Estimates, from a fitted model

Columns: ML-estimated energy gap [eV]; ML-estimated energy of formation [eV/atom]; ML-estimated volume per atom [Å³]
Zn0.15Hg0.85Se 0.46 -0.30 27.4
monoclinic Cs2Sb10H6Se (No. 14) 0.95 -0.11 27.1
FeO3Rh 1.35 -1.34 10.18
Mg2Ga2Te2S3 2.60 -1.10 24.0
CeNb0.94Ta0.06O4 3.20 -3.45 13.56
Ga0.95Al0.05P 2.27 -0.53 20.3
LiZn0.85Be0.15As 1.56 -0.58 17.14
Sr3EuRhS6 1.11 -1.85 23.0